Rough figures, taken from calculations and perturbed at random.

Next is F migration by the interstitial mechanism in SnO (P4/nmm, tetragonal, charge -1), where approximate DFT (r2SCAN) puts the upper bound on the 3D migration barrier at 0.65 eV.
Within the approximate DFT (r2SCAN) approximation, the upper bound on the 3D migration barrier for Ag migration by the interstitial mechanism in BeO (P63mc, wurtzite, charge +1) (remark: In r2SCAN a form with the displaced host atom further from the guest, or the host further rearranged, lies up to 0.2 eV below the lowest compact form) takes the value 0.86 eV.
At the approximate DFT (r2SCAN) level, the (0 0 1) in-plane migration barrier (upper bound) for interstitial C (C_i) diffusion in θ-aluminum oxide (C2/m, -2 charge state) is about 3.81 eV.
With the approximate DFT (r2SCAN) functional, the upper bound on the 3D migration barrier for interstitial F (F_i) diffusion in monoclinic hafnia (P2_1/c, +1 charge state) (remark: The r2SCAN search in 96 sites also met a path whose top is at only about 1.8 eV; At the highest saddle the closed shell isn't the lowest electronic state; If the spin changes on the way, to 2 unpaired electrons, the barrier in r2SCAN could be as low as 1.86 eV; If the spin changes on the way, to 2 unpaired electrons, the barrier in HSE06 could be as low as 2.31 eV) works out to 3.18 eV.
We consider interstitial Ga (Ga_i) diffusion in ordered ferroelectric Hf0.5Zr0.5O2 (Pc, +1 charge state), for which the approximate DFT (r2SCAN) (0 1 0) in-plane migration barrier (upper bound) is 1.47 eV.
If approximate DFT (r2SCAN) is used for S migration by the interstitial mechanism in GaN (P63mc, wurtzite, charge 0), the resulting upper bound on the 3D migration barrier is 1.1 eV.
Using approximate DFT (r2SCAN), we find that the upper bound on the 3D migration barrier for interstitial Cl (Cl_i) diffusion in anatase titanium dioxide (I4_1/amd, -1 charge state) is 0.9 eV.
What does approximate DFT (r2SCAN) give for the (1 0 0) in-plane migration barrier (upper bound) of interstitial Si (Si_i) diffusion in θ-aluminum oxide (C2/m, neutral)? 3.3 eV.
Approximate DFT (r2SCAN) (0 1 0) in-plane migration barrier (upper bound) for interstitial Pd (Pd_i) diffusion in polar orthorhombic hafnia (Pca2_1, +2 charge state): 2.26 eV.
For interstitial Ti (Ti_i) diffusion in monoclinic hafnia (P2_1/c, +4 charge state), the approximate DFT (r2SCAN) upper bound on the 3D migration barrier is about 2.54 eV.
Density functional theory with approximate DFT (r2SCAN) puts the upper bound on the 3D migration barrier for Cr migration by the interstitial mechanism in Al2O3 (C2/m, θ-phase, charge +3, unpaired electrons: 3) (remark: r2SCAN's barrier changed by +0.47 eV from the smaller supercell to the larger, so it may not be converged in the cell's size; In r2SCAN a form with the displaced host atom further from the guest, or the host further rearranged, lies up to 0.2 eV below the lowest compact form) at about 2.1 eV.
The value we adopt for the approximate DFT (r2SCAN) upper bound on the 3D migration barrier of B migration by the vacancy mechanism in YOF (R-3m, rhombohedral, on Y's site, paired with a vacancy of Y, charge -3) (remark: The lowest form's or the saddle's largest moves, in the smaller cell and then in HSE06, add up to over 0.8 Å, so HSE06's value is less sure) is about 4.2 eV.
For Zr migration by the interstitial mechanism in GaN (P63mc, wurtzite, charge +2), the upper bound on the 3D migration barrier at the approximate DFT (r2SCAN) level of theory is about 2.0 eV.
With exchange and correlation described by approximate DFT (r2SCAN), the upper bound on the 3D migration barrier for interstitial Pt (Pt_i) diffusion in zircon-type ZrSiO4 (I4_1/amd, +2 charge state) is 2.4 eV.
In the case of In migration by the interstitial mechanism in HfO2 (P21/c, monoclinic, charge +1), the upper bound on the 3D migration barrier from approximate DFT (r2SCAN) is 2.10 eV.
When interstitial Cu (Cu_i) diffusion in β-gallium(III) oxide (C2/m, +2 charge state, unpaired electrons: 1) is treated with approximate DFT (r2SCAN), the upper bound on the 3D migration barrier is 1.1 eV.
Property: (0 1 0) in-plane migration barrier (upper bound); system: interstitial Ar (Ar_i) diffusion in polar orthorhombic hafnia (Pca2_1, neutral); approximate DFT (r2SCAN) value: about 2.8 eV.
